Surrogate-model predictions

[estimated r2SCAN+rVV10] P63/mmc TaS2(0001) on P63mc ZnO(0001)A (remark: this method failed a lab check: work of separation): ideal work of separation (W_sep) = 1.26 J m⁻²